ML estimates for known or invented materials:

According to ML-r2SCAN, Cu2MnGeS4(0 1 0) [Pmn2_1, no. 31] has a surface energy σ of 0.27 J/m².

According to ML-r2SCAN, NiS2(1 0 0) [Pnnm, no. 58] has a surface energy σ of 0.68 J/m².

According to ML-r2SCAN, Dy4Be3Al3As9(30-31) [P-3m1, no. 164] has a surface energy σ of 0.69 J/m².

According to ML-r2SCAN+rVV10, NbFe5(0 1 0) [Cmmm, no. 65] has a surface energy σ of 2.72 J/m².

At the ML-r2SCAN level, Li12Mg3WO15(-1 1 1) [P1, no. 1] shows a surface energy σ of 0.72 J/m².

According to ML-r2SCAN+rVV10, Cs2Bi4O7(1 1 -1) [C2/c, no. 15] has a surface energy σ of 0.29 J/m².

According to ML-r2SCAN, VMnCd2(3 3 1) [Fm-3m, no. 225] has a surface energy σ of 1.13 J/m².

At the ML-r2SCAN level, YBi(3 3 1) [Fm-3m, no. 225] shows a surface energy σ of 0.83 J/m².